YB6 (yttrium hexaboride) [Pm-3m, #221], (211) slab by ML-r²SCAN => work function 4.27 eV
La3Bi6Sb2AsSe9 [Cc] by ML-r2SCAN+rVV10 => CBM effective mass 0.227 m_0
LiSc2Te4 [R-3m, #166] by ML-r²SCAN => bulk modulus B_0 25.5 GPa
amorphous Ga15Se52Te33 by ML-r2SCAN+rVV10 (remark: a learned potential made the glass) => E_form -0.15 eV per atom
Y2CoSe [Cmcm, #63] by ML-r²SCAN => predicted VBM–CBM gap 0.00 eV
Nb4Sb3Se [Cmmm] by ML-PBEsol+SOC => ρ(300 K) 53 micro-ohm cm
Pnma Ba3GeO(010) on P-3m1 Ba5Ta4O15(0001) by ML-r2SCAN+rVV10 with HSE06 band edges => VBO (Ba3GeO relative to Ba5Ta4O15) 4.05 eV
amorphous Ta0.58Al0.21Zr0.15Ti0.06O2.185 by ML-r2SCAN+rVV10 (remark: a learned potential made the glass) => E_form -3.16 eV per atom
amorphous Y0.76Al0.13Hf0.11O1.555 by ML-r2SCAN+rVV10 (remark: a learned potential made the glass) => elastic modulus 119 GPa
H2TiSiO5 [P4/nmm, #129] by ML-r²SCAN => predicted VBM–CBM gap 3.77 eV
Ba4LaIn2Ag2Au10 [I-4m2, #119] by ML-r²SCAN => bare plasma frequency ω_pl 3.30 eV
LaRh2SnAs [C2221, #20] by ML-r²SCAN => predicted VBM–CBM gap 0.00 eV